Estimated by a model fitted to DFT

Formula  Method  Remark  Work of separation [J/m²]
I4/mmm Mn$_{2}$Au(110)/I4/mmm Pt$_{2}$Si(101) junction  surrogate r2SCAN+rVV10  -  2.6
Immm V$_{3}$B$_{4}$(001)/F$\bar{4}$3m YPtSb(100) junction  surrogate r2SCAN+rVV10  this method failed a lab check: work of separation  2.8
P6$_{3}$/mmc Zr(10$\bar{1}$1)/Immm LiC(101) junction  surrogate r2SCAN+rVV10  this method failed a lab check: work of separation  2.2
Ibam Ti$_{6}$Ge$_{5}$(010)/Fm$\bar{3}$m Th(100) junction  surrogate r2SCAN+rVV10  -  2.6
P$\bar{4}$2$_{1}$m BaSe$_{3}$(001)/Fm$\bar{3}$m NdN(100) junction  surrogate r2SCAN+rVV10  -  1.1
R$\bar{3}$ CaSnO$_{3}$(01$\bar{1}$2)/Pm$\bar{3}$m SrTiO$_{3}$(110) junction  surrogate r2SCAN+rVV10  -  1.4
P4$_{2}$/mnm TaO$_{2}$(100)/P6$_{3}$/m Nb$_{3}$Se$_{4}$(10$\bar{1}$0) junction  surrogate r2SCAN+rVV10  -  1
Fm-3m RbH(110) on P3221 SiO2(10-11)  surrogate r2SCAN+rVV10  -  1.8
C222$_{1}$ BaNb$_{2}$O$_{6}$(001)/P2$_{1}$/c TaON(111) junction  surrogate r2SCAN+rVV10  -  1.8
Pm-3m ZrRh3(100) on Fd-3m ZnAl2O4(100)  surrogate r2SCAN+rVV10  this method failed a lab check: work of separation  3.1
P$\bar{4}$3m Cu$_{3}$TaSe$_{4}$(100)/P2$_{1}$/c NdS$_{2}$(100) junction  surrogate r2SCAN+rVV10  -  0.9
I4/m Nb$_{5}$Se$_{4}$(110)/P4$_{2}$/mnm MnF$_{2}$(110) junction  surrogate r2SCAN+rVV10  this method failed a lab check: work of separation  1